Machine-learning estimates, not calculations

The 0 state of Pt in interstitial configuration in zinc-blende ZnTe was studied in estimated r2SCAN, where its kinetic barrier to long-range diffusion equals 0.58 eV.
Within ML-estimated HSE06, the La_Zn-W_Ga pair in InGaZnO4 in P2/m (an ordered alloy) (remark: shallow levels aren't counted) is found to have a ε(+3/+2) referenced to the valence band edge of 2.25 eV.
A nearest-neighbor pair of a nickel atom at an interstitial site and a silicon atom occupying a carbon site in 4H-SiC was studied in surrogate HSE06, where its binding energy of the pair in charge state -1 equals 0.48 eV.
Within surrogate HSE06, the nearest-neighbour pair of La substituting for Mg and the B-on-Mg substitution in MgO in Fm-3m is found to have a charge-neutral pair binding energy of 1.52 eV.
The first-neighbour pair formed by substitutional Ta on the Ga site and the Hf_Ga substitutional defect in β-Ga2O3 was studied in ML-HSE06, where its pair binding energy for a Fermi level at mid-gap equals -0.62 eV.
Within ML-estimated HSE06, one Sc atom in place of a host Al atom directly beside one Mg atom in place of a host Al atom in θ-Al2O3 is found to have a pair binding energy (Mg_Al(0) + Sc_Al(0) → Mg_Al–Sc_Al(0)) of 0.21 eV.
The first-neighbour pair formed by Mg substituting for Sc and C at a site normally held by Sc in bixbyite Sc2O3 was studied in surrogate HSE06 (remark: shallow levels aren't counted), where its ε(-2/-4) referenced to the valence band edge equals 5.01 eV.
Within ML-estimated HSE06, migration of interstitial Mo in SnO in P4/nmm (tetragonal, charge 0) is found to have an energy barrier for diffusion (excluding formation) of 1.12 eV.